Estimated by a model fitted to DFT

4H-SiC, complex of Sb on the C site and Zn in place of one Si atom
functional: ML-HSE06
complex binding energy with E_F at the conduction band's bottom: 1.4 eV

rock-salt MgO, C_O-V_O complex
functional: ML-predicted HSE06
remark: shallow levels aren't counted
transition level above valence band (+2/+1): 2.41 eV